Surrogate-model predictions

We ran surrogate r²SCAN+rVV10 on Fm-3m Al (100)/Pmc2_1 AlInN2 (100) [wurtzite (11-20)] (remark: this method failed a lab check: work of separation) and found that its ideal work of separation (W_sep) is 2.46 J/m².

When Pm-3m ThTe(110) on R-3 BiI3(01-12) is calculated with surrogate r²SCAN+rVV10 (remark: this method failed a lab check: work of separation), the ideal work of separation (W_sep) is 1.14 J/m².

We ran surrogate r²SCAN+rVV10 on P6_3/mmc Ti (0001)/Pnma PdSi (111) and found that its ideal work of separation (W_sep) is 4.29 J/m².

When Pm-3n W(100) on I4/m Nb5Se4(100) is calculated with surrogate r²SCAN+rVV10, the ideal work of separation (W_sep) is 2.15 J/m².

When Fm-3m HoTe(100) on P3121 BeF2(10-11) is calculated with surrogate r²SCAN+rVV10 (remark: this method failed a lab check: work of separation), the ideal work of separation (W_sep) is 0.8 J/m².

We ran surrogate r²SCAN+rVV10 on Cmcm DyCl3 (021)/P-3m1 Cs2PtC2 (10-10) and found that its ideal work of separation (W_sep) is 0.4 J/m².

We ran surrogate r²SCAN+rVV10 on P4_2/mnm RuO2 (110)/Pnma TiB (001) and found that its ideal work of separation (W_sep) is 6.44 J/m².

When P-62m Pt2Ge(10-10) on Pnma PdGe(111) is calculated with surrogate r²SCAN+rVV10, the ideal work of separation (W_sep) is 2.81 J/m².

We ran surrogate r²SCAN+rVV10 on P6/mmm ZrB2 (0001)/Pbam Y4C5 (010) and found that its ideal work of separation (W_sep) is 4.05 J/m².

We ran surrogate r²SCAN+rVV10 on Fddd TiSi2 (111)/Pm-3m YAg (111) and found that its ideal work of separation (W_sep) is 2.56 J/m².

When R-3m PtCoO2 (01-12)/I-42m Cu2ZnGeS4 (001) is calculated with surrogate r²SCAN+rVV10 (remark: this method failed a lab check: work of separation), the ideal work of separation (W_sep) is 0.76 J/m².

When P4_2/mnm MgH2 (100)/Cmcm BaZnOS (110) is calculated with surrogate r²SCAN+rVV10, the ideal work of separation (W_sep) is 1.39 J/m².

We ran surrogate r²SCAN+rVV10 on Fm-3m Pd (100)/P4/nmm PbClF (001) (remark: this method failed a lab check: work of separation) and found that its ideal work of separation (W_sep) is 0.8 J/m².

We ran surrogate r²SCAN+rVV10 on P4_2/n Nb3Si (100)/Pm-3n Nb3Au (100) and found that its ideal work of separation (W_sep) is 4.83 J/m².

We ran surrogate r²SCAN+rVV10 on Fm-3m Ca (111)/Cmcm BaZnOS (110) (remark: this method failed a lab check: work of separation) and found that its ideal work of separation (W_sep) is 1.94 J/m².

We ran surrogate r²SCAN+rVV10 on Pnma Ni2Si (100)/F-43m AlP (111)A (remark: this method failed a lab check: work of separation) and found that its ideal work of separation (W_sep) is 2.81 J/m².

We ran surrogate r²SCAN+rVV10 on P4/mmm FePt (101)/Fd-3m Si (100) (remark: this method failed a lab check: work of separation) and found that its ideal work of separation (W_sep) is 3.1 J/m².

We ran surrogate r²SCAN+rVV10 on P-6m2 MoC (10-11)/Pm-3m VIr3 (100) and found that its ideal work of separation (W_sep) is 5.16 J/m².

When P6_3/mmc NiSb (10-11)/R-3m Cs2O (0001) is calculated with surrogate r²SCAN+rVV10 (remark: this method failed a lab check: work of separation), the ideal work of separation (W_sep) is 0.52 J/m².

When Pm-3m TmIn3(110) on Pnma LaCrO3(001) is calculated with surrogate r²SCAN+rVV10 (remark: this method failed a lab check: work of separation), the ideal work of separation (W_sep) is 1.73 J/m².

When Ni(111) on GeO2(0001) (quartz structure) is calculated with surrogate r²SCAN+rVV10 (remark: this method failed a lab check: a work of adhesion's change between two substrates), the separation work is 0.48 J/m².

We ran surrogate r²SCAN+rVV10 on R-3m KErS2 (0001)/P6_3/mmc Al5C3N (0001) and found that its ideal work of separation (W_sep) is 0.28 J/m².

We ran surrogate r²SCAN+rVV10 on Fm-3m Ag (110)/P-3m1 CaZn2P2 (0001) (remark: this method failed a lab check: work of separation) and found that its ideal work of separation (W_sep) is 1.23 J/m².

When Pmmn TaNi3(100) on Cmcm SrSn(010) is calculated with surrogate r²SCAN+rVV10, the ideal work of separation (W_sep) is 1.94 J/m².